Estimates for ideal, clean interfaces

Q: What does ML-r²SCAN+rVV10 give for P-3m1 Ag2F(10-10) on Cmcm ScGe(001)?
A: The work per unit area to separate the interface into two free surfaces is 2.49 J/m2.

Task: estimate the ML-r²SCAN+rVV10 result for W2C (010) on a V2C (110) substrate.
Answer: work per unit area to separate the interface into two free surfaces 5.94 J/m2